Surrogate-model predictions

bulk 2H-WSe2, first-neighbour pair formed by the Cl_Se substitutional defect and Ga at a site normally held by Se by ML-predicted HSE06 → association energy for Cl_Se(+1) + Ga_Se(-1) → Cl_Se–Ga_Se(0) 0.76 eV
c-Si, extra Ni atom between lattice sites as a nearest neighbour of the Na interstitial by surrogate HSE06 → neutral complex dissociation energy 0.06 eV
germanium, Ga_Ge-Sb_Ge pair by estimated HSE06 → charge-conserving binding energy for Ga_Ge(-1) + Sb_Ge(+1) → Ga_Ge–Sb_Ge(0) 0.44 eV
zinc-blende InP, As_In-Na_i pair by ML-predicted HSE06 → binding energy of the neutral pair 0.37 eV
zinc-blende GaP, complex of Ge substituting for Ga and Ti substituting for Ga by surrogate HSE06 → pair binding energy (Ge_Ga(+1) + Ti_Ga(+1) → Ge_Ga–Ti_Ga(+2)) -0.3 eV
hexagonal La2O3 [P-3m1], complex of boron replacing a lanthanum atom and substitutional zirconium on the lanthanum sublattice by estimated HSE06 → reaction energy gain for B_La(-2) + Zr_La(-1) → B_La–Zr_La(-3) 0.59 eV
baddeleyite-type HfO2, complex of the La-on-Hf substitution and one Cu atom in place of a host Hf atom at nearest-neighbour separation by ML-HSE06 → binding energy (positive if they attract) (Cu_Hf(0) + La_Hf(-1) → Cu_Hf–La_Hf(-1)) 1.28 eV
zinc-blende SiGe, N on Ge's site next to interstitial Cr, an ordered alloy by estimated HSE06 → energy lowering upon pairing, N_Ge(-1) + Cr_i(+1) → N_Ge–Cr_i(0) 1.66 eV
wurtzite GaN [P63mc], Si_Ga-Sr_Ga complex by estimated HSE06 → complex binding energy, Si_Ga(+1) + Sr_Ga(-1) → Si_Ga–Sr_Ga(0) 0.69 eV
baddeleyite (ZrO2), substitutional P on the O sublattice beside Ge on the Zr site by estimated HSE06 → binding energy, neutral complex from neutral partners 1.61 eV
β-Si3N4, Hf substituting for Si next to Zn on the Si site by ML-estimated HSE06 → binding energy of the pair in charge state -2 0.17 eV
θ-Al2O3 [C2/m], substitutional Sc on the Al sublattice next to Zn at an Al site by ML-predicted HSE06 → binding energy (positive if they attract) (Sc_Al(0) + Zn_Al(0) → Sc_Al–Zn_Al(0)) 0.12 eV
InGaZnO4 [P2/m], Zn on O's site next to interstitial Mn, an ordered alloy by ML-HSE06 → complex binding energy for total charge +6 -1.47 eV
low quartz (SiO2), complex of an extra Cu atom between lattice sites and N occupying one O site at nearest-neighbour separation by ML-estimated HSE06 → binding energy, neutral complex from neutral partners 4.74 eV
h-BN, Mg on the B sublattice in the first coordination shell of In at a site normally held by B by surrogate HSE06 → neutral binding energy 0.88 eV
2H-tungsten disulfide, interstitial vanadium atom next to Se replacing S by surrogate HSE06 → binding energy Eb for (Se_S-vanadium_i)•• from Se_S× + vanadium_i•• (energy cost of separating the pair) -0.06 eV
wurtzite ZnO, Ga on the Zn sublattice directly beside substitutional Mg on the Zn site by ML-estimated HSE06 → E_B (neutral) -0.02 eV
β-Ga2O3 [C2/m], single N atom replacing O adjacent to a single Cu atom replacing Ga by ML-estimated HSE06 → binding energy (positive if they attract) (Cu_Ga(-2) + N_O(-1) → Cu_Ga–N_O(-3)) -1.05 eV
cubic Sc2O3 [Ia-3], complex of lithium replacing a scandium atom and nitrogen at an oxygen site by ML-HSE06 → binding energy for Li_Sc(0) + N_O(+4) → Li_Sc–N_O(+4) 2.7 eV
zinc-blende GaAs, 1NN complex of one Li atom in an interstitial position with the H interstitial by ML-estimated HSE06 → binding energy (positive if they attract) (between neutral defects) 1.69 eV
anatase TiO2 [I41/amd], complex of C replacing an O atom and Mo replacing a Ti atom by ML-predicted HSE06 → binding energy associated with C_O(+4) + Mo_Ti(+2) → C_O–Mo_Ti(+6) -0.51 eV
zinc-blende CdTe, C in place of one Te atom beside As at a Te site by ML-HSE06 → binding energy of the +1 complex 0.83 eV
wurtzite AlN [P63mc], first-neighbour pair formed by a single Al vacancy and one Lu atom in place of a host Al atom by ML-estimated HSE06 → energy released by the reaction Lu_Al(0) + v_Al(-3) → Lu_Al–v_Al(-3) 0.59 eV
HfZrO4 [Pc], substitutional lithium on the hafnium sublattice paired with tungsten on the hafnium site, an ordered alloy by surrogate HSE06 → reaction energy gain for Li_Hf(-3) + W_Hf(+2) → Li_Hf–W_Hf(-1) 1.35 eV
zinc-blende GaSb [F-43m], complex of Ag on the Ga sublattice and Sc occupying one Ga site at nearest-neighbour separation by ML-predicted HSE06 → reaction energy gain for Ag_Ga(-2) + Sc_Ga(0) → Ag_Ga–Sc_Ga(-2) 0 eV
α-BeO, Hf on Be's site next to Li on Be's site by ML-predicted HSE06 → pair binding energy (Hf_Be(+1) + Li_Be(-1) → Hf_Be–Li_Be(0)) 0.88 eV
orthorhombic Si2N2O, complex of Si occupying one O site and interstitial Si at nearest-neighbour separation by ML-estimated HSE06 → binding energy for E_F pinned at the conduction band's bottom -0.21 eV
zinc-blende ZnTe, first-neighbour pair formed by the H interstitial and a single O atom replacing Te by ML-estimated HSE06 → pair binding energy for a Fermi level at mid-gap 0.9 eV
rock-salt MgO, interstitial Cr next to interstitial Mg by ML-estimated HSE06 → energy gain upon Cr_i(0) + Mg_i(+2) → Cr_i–Mg_i(+2) 0.86 eV
3C-SiC [F-43m], complex of a Co atom occupying a Si site and N replacing a C atom by estimated HSE06 → binding energy (attraction positive) for Co_Si(+1) + N_C(+1) → Co_Si–N_C(+2) -0.3 eV
hafnon (HfSiO4), single Be interstitial as a nearest neighbour of a single Al atom replacing Si by ML-predicted HSE06 → fixed-charge binding energy (q = -3) -0.59 eV
rhombohedral LaAlO3, 1NN complex of Be occupying one Al site with Sb at a site normally held by Al by ML-HSE06 → complex binding energy with E_F at the conduction band's bottom 0.25 eV